1. BNiO3PSr2 (P4/nmm, no. 129): ML-DFT-r2SCAN solar absorptivity of the opaque material 67.5 %
2. Ga7Ni18Pt7 (C2/m, no. 12): ML-DFT-r2SCAN solar absorptivity of the opaque material 33.8 %
3. Bi3Co2FeSe8Ti4 (R-3m, no. 166): ML-r²SCAN+rVV10 solar absorptivity of the opaque material 50.8 %
4. Ag4MgSc3 (P4/mmm, no. 123): ML-DFT-r2SCAN solar absorptivity of the opaque material 38.0 %
5. AsGa4La5 (I4/mmm, no. 139): ML-r²SCAN+rVV10 solar absorptivity of the opaque material 44.1 %
6. Ag2Au10IrTi3Y6 (P-3m1, no. 164): ML-DFT-r2SCAN solar absorptivity of the opaque material 40.6 %
7. C8F4Fe9Sc3 (P-6m2, no. 187): ML-DFT-r2SCAN solar absorptivity of the opaque material 56.4 %
8. Ca4Ge3 (R-3m): ML-DFT-r2SCAN solar absorptivity of the opaque material 58.1 %
9. BiGe3Ta12 (Pmmm, no. 47): ML-DFT-r2SCAN solar absorptivity of the opaque material 42.7 %
10. Rh5CuGe (C2/c): ML-DFT-r2SCAN solar absorptivity of the opaque material 28.1 %
11. AuBa2Sn2 (C2/m, no. 12): ML-DFT-r2SCAN solar absorptivity of the opaque material 56.3 %
12. LaUZn5Co2 (I-4m2): ML-DFT-r2SCAN solar absorptivity of the opaque material 39.4 %